Task: estimate the ML-PBEsol+U, on the structure from r²SCAN+U result for Ni$_{2}$BiBF$_{10}$ (space group P4$_{2}$/mmc, No. 131).
Answer: high-frequency dielectric constant 2.50